Q: What does ML-DFT-r2SCAN give for Ru2SiP (#14)?
A: The maximum spin moment within an atomic sphere is 0.33 μ_B.

Task: estimate the ML-DFT-r2SCAN result for Ca6Ni2Ag (R-3m).
Answer: maximum spin moment within an atomic sphere 0.25 μ_B

Task: estimate the ML-r²SCAN+U result for Be4CuO4F (#198).
Answer: maximum spin moment within an atomic sphere 0.82 μ_B

Task: estimate the ML-DFT-r2SCAN result for Pt2Ce3Si8 (#65).
Answer: maximum spin moment within an atomic sphere 0.82 μ_B

Q: What does ML-r²SCAN+U give for Al4Mn3ScO12 (#204)?
A: The maximum spin moment within an atomic sphere is 3.48 μ_B.

Q: What does ML-DFT-r2SCAN give for Zr3CoGd3Ge2 (#8)?
A: The maximum spin moment within an atomic sphere is 7.09 μ_B.

Task: estimate the ML-DFT-r2SCAN result for Ni3Cu7La7O24 (#139).
Answer: maximum spin moment within an atomic sphere 1.34 μ_B

Q: What does ML-r²SCAN+U give for Cu3CdTi4O12 (Im-3)?
A: The maximum spin moment within an atomic sphere is 0.68 μ_B.

Q: What does ML-DFT-r2SCAN give for Cr5Mo4Nb (#123)?
A: The maximum spin moment within an atomic sphere is 1.27 μ_B.

Q: What does ML-r²SCAN+U give for Mn4Co3O14 (#9)?
A: The maximum spin moment within an atomic sphere is 2.69 μ_B.

Q: What does ML-r²SCAN+U give for CdCrO4 (Cmcm)?
A: The maximum spin moment within an atomic sphere is 1.08 μ_B.

Task: estimate the ML-DFT-r2SCAN result for Ti8In7Fe4Sn4SbIr8 (#5).
Answer: maximum spin moment within an atomic sphere 2.47 μ_B